# Surrogate-model predictions for real and hypothetical materials (not calculations)

With ML-r²SCAN+rVV10, we obtain for trigonal Al₂H₈Ni (space group No. 164) an electron mass (in the ab plane) of 0.79 m_e.